Pm-3m CoAl (100)/Pnma TiSi (110) interface; ML-r2SCAN+rVV10 (remark: this method failed a lab check); work of separation 5.1 J/m²